Surrogate-model predictions

Compound, Symmetry, Case, Method, Result
TaN, P-6m2, "Lu migration by the vacancy mechanism, WC-type, on Ta's site, paired with a vacancy of Ta", ML-predicted r2SCAN, migration barrier 4.14 eV
ZrO2, P42/nmc, "interstitial Ta atom with charge 0, tetragonal", ML-HSE06, hopping barrier for long-range diffusion 1.8 eV
BAs, F-43m, "vanadium migration by the interstitial mechanism, zinc-blende, charge 0", ML-HSE06, migration barrier 2.54 eV
GaSb, -, "Pt in interstitial configuration in the +2 charge state, zinc-blende", ML-HSE06, kinetic barrier to long-range diffusion 0.82 eV
BN, P63/mmc, "Cr migration by the interstitial mechanism, hexagonal, charge +3", ML-estimated r2SCAN, migration energy 0.96 eV
CdTe, F-43m, "substitutional S on the Te sublattice diffusing with a Te vacancy with charge -2, zinc-blende", ML-r2SCAN, activation energy for migration 1.82 eV
Ge, Fd-3m, "0 state of the Fe_Ge–V_Ge complex, diamond-cubic", ML-estimated r2SCAN, migration barrier 0.92 eV
Y3Al5O12, Ia-3d, "migration of interstitial zirconium, garnet, charge +2", ML-r2SCAN, energy barrier for diffusion (excluding formation) 1.26 eV
BeO, P63mc, "Nb substituting Be and migrating via a Be vacancy carrying total charge +1, wurtzite", ML-predicted r2SCAN, migration barrier 2.58 eV
Si2N2O, Cmc21, "F interstitial, q = +1, orthorhombic", ML-estimated r2SCAN, migration enthalpy 1.38 eV
SiC, P63mc, "vacancy-mediated In diffusion, 4H, on Si's site, paired with a vacancy of Si, charge +1", ML-r2SCAN, migration energy 6.7 eV
SiO2, -, "diffusing H interstitials with charge -1, α-quartz", ML-predicted r2SCAN, migration barrier 0.75 eV